# Predictions of a model fitted to DFT for known or invented materials (not simulated directly)

Within ML-DFT-r2SCAN, orthorhombic Hf2TiGeO8 (Pmn2_1, orthorhombic) is found to have a conduction-band polaron binding energy of 356 meV.